A fitted model's guesses for real and hypothetical materials (not simulated directly)

Q: What does ML-r2SCAN+rVV10 give for a two-layer KF(H2O)2 slab (remark: this method failed a lab check)?
A: The work of adhesion is 0.563 J m⁻².

Q: What does ML-r2SCAN+rVV10 give for a two-layer CdSi4N2H4Cl2 slab (remark: this method failed a lab check)?
A: The work of adhesion is 0.265 J m⁻².